LiHC₂ (P6̄m2) by ML-r2SCAN -> enthalpy of formation -0.08 eV/atom
amorphous Sb19As13Se68 by ML-r²SCAN+rVV10 (remark: a learned potential made the glass) -> density (d) 4.82 g/cc